Surrogate-model predictions for real and hypothetical materials:

When Ba4Ta2O9 (P63/m) is calculated with ML-r²SCANh, the electronic permittivity is 3.49.
When Lu3RhO6 (P21/c) is calculated with ML-HSE06, the electronic permittivity is 4.62.
When Ba<sub>3</sub>Tm<sub>4</sub>O<sub>9</sub> (R32) is calculated with ML-r2SCAN, the electronic permittivity by r2SCAN is 3.95.
When PtHfS<sub>4</sub> (P2/m) is calculated with ML-HSE06, on the structure from r²SCAN+rVV10, the electronic permittivity in HSE06 is 9.0.
When SrSc2S4 (P21/m) is calculated with ML-r2SCAN, the electronic permittivity by r2SCAN is 5.95.
We ran ML-HSE06 on K<sub>2</sub>Ca<sub>2</sub>BiSb (P4mm) and found that its electronic permittivity is 5.99.
When lithium yttrium manganese oxide (LiYMn3O8) (P3m1, trigonal) is calculated with ML-HSE06, the electronic permittivity is 5.25.
We ran ML-r²SCANh on Na<sub>2</sub>Mg<sub>4</sub>Mo<sub>4</sub>SiO<sub>16</sub>F<sub>6</sub> (P-1) and found that its electronic permittivity is 2.79.
When U<sub>2</sub>Sn<sub>4</sub>P<sub>3</sub>N<sub>9</sub> (P2<sub>1</sub>) is calculated with ML-r2SCAN, the electronic permittivity by r2SCAN is 9.0.
When Ni<sub>5</sub>S<sub>6</sub>O<sub>18</sub> (Pmn2<sub>1</sub>) is calculated with ML-HSE06, on the structure from r²SCAN+U, the electronic permittivity is 3.18.
We ran ML-r²SCAN+U and HSE06 on Li<sub>18</sub>V<sub>5</sub>Cr<sub>5</sub>Si<sub>4</sub>O<sub>32</sub> (P-1) and found that its electronic permittivity is 3.78.
When KAg<sub>2</sub>TaTe<sub>4</sub> (Ama2) is calculated with ML-HSE06, the electronic permittivity is 6.10.
When W<sub>3</sub>B<sub>2</sub>O<sub>9</sub> (R-3m) is calculated with ML-r2SCAN, the electronic permittivity by r2SCAN is 5.77.
When Cu<sub>2</sub>MgHfTe<sub>4</sub> (I-42m) is calculated with ML-r²SCAN and r²SCAN+rVV10, the electronic permittivity is 8.4.
We ran ML-r2SCAN on TlAlSiO<sub>4</sub> (Pmm2) and found that its electronic permittivity is 3.11.
We ran ML-HSE06 on BaMg(PO<sub>4</sub>)F (Cc) and found that its electronic permittivity is 2.62.